# Surrogate-model predictions for materials that may not exist

* cubic BiFe4Ga12 (space group #204): ML-DFT (r2SCAN) maximum spin moment within an atomic sphere 1.90 μB
* Fm-3m NdN(100) on Amm2 BaTiO3(010): ML-r2SCAN+rVV10 dipole potential step across the interface -0.44 eV
* hexagonal RuSc6Sn2 (space group #189): ML-DFT (r2SCAN) maximum plasma energy ħω_p 2.48 eV
* orthorhombic LaMn6Nb5 (space group #65): ML-DFT (r2SCAN) N(EF) including spin-orbit coupling 0.83 per eV per atom
* monoclinic Cu2Ge12H8N4S3 (space group #13): ML-r2SCAN+rVV10 shifted to the HSE06 gap 589 nm refractive index 2.95
* orthorhombic PdRu5Ta6 (space group #71): ML-DFT (r2SCAN) spin polarization of the current 5 %
* cubic PtSbTm (space group #216): ML-DFT (r2SCAN) F_vib including zero-point energy at 50 K 21.0 meV/atom
* Tl2HfS3 (space group P21/m): ML-r2SCAN+rVV10 F_vib including zero-point energy at 50 K 25.2 meV/atom
* orthorhombic AgAuOSn4 (space group #63): ML-DFT (r2SCAN) solar energy absorption of an opaque layer 30.7 %
* Ta4LiGeO2 (space group I4/mcm): ML-DFT (r2SCAN) E_coh (SOC) 6.35 eV/atom
* YAlGe4WN8 (space group P-1): ML-r2SCAN + spin-orbit coupling hole-band spin splitting 0.00 meV
* elpasolite CeCl6Cs2Na: ML-r2SCAN+U valence-band separation Ev1 − Ev2 within the VBM spin channel 2.107 eV
* face-centered cubic Pd(110)/orthorhombic GdScO3(001) stack, lattice match 2: ML-r2SCAN+rVV10 dipole potential step across the interface 0.54 eV
* InNb2O6 (space group C2/m): ML-DFT (r2SCAN) theoretical density 5.49 g/cm3
* tetragonal As5Cu4Hf2 (space group #139): ML-DFT (r2SCAN) mean sound speed 2.66 km/s
* triclinic CoMo4Ni3O15Rh2 (space group #2): ML-r2SCAN+U estimated minimum direct band gap 1.08 eV